{"compound": "Sc7PIr5RhW", "space_group": "P1", "method": "ML-r²SCAN", "ε1 at 633 nm": -5.1}
{"compound": "SrNi2ZnGa", "space_group": "I-4m2", "method": "ML-r²SCAN", "ε1 at 633 nm": -8.8}